Every entry in this file is a machine-learned estimate of what the listed functional would return, not a calculated or measured result. Some random noise has been added.

System: a layer of Ir(111) on a substrate of Al-terminated Ti$_{3}$AlC$_{2}$(0001) with oxygen at 5.3 atoms per nm² sandwiched between them (remark: this method has passed no lab check, and failed one on pairs that react); functional: ML-estimated r2SCAN+rVV10; relaxed work of adhesion: about 4.24 J/m2.
For the segregation energy (dopant energy at the best interface site minus that inside the semiconductor) for a substitutional selenium atom in the interfacial region of ScIn$_{3}$/Si(001) (remark: an idealized interface), the ML-estimated DFT-r2SCAN value is -2.9 eV.
Based on ML-estimated DFT-r2SCAN, the energy of segregation (dopant at the optimal interface site minus dopant in the semiconductor) for the scandium interstitial at the boundary between SiGe(001) and a film of ScTaO$_{4}$ (remark: an idealized interface; a learned potential made the glass) is estimated at -4.5 eV.
Applied to Co(0001) on Al-terminated Ti$_{2}$AlC(0001) with carbon at 0.38 monolayer coverage where the two meet (remark: this method has passed no lab check, and failed one on pairs that react), ML-estimated r2SCAN+rVV10 gives the work of separation (relaxed separated slabs minus the joined interface, per unit area, with the impurity on its preferred side) as 3.13 J/m2.
Our ML-estimated DFT-r2SCAN estimate of the interface segregation energy for interstitial oxygen sitting between the Cr$_{3}$Ga film and the Si(001) surface (remark: an idealized interface) is -0.9 eV.
If ML-estimated DFT-r2SCAN is used for an extra sulfur atom between lattice sites located at the Si(001)/V$_{2}$H boundary (remark: an idealized interface), the resulting best-site segregation energy is -3.3 eV.
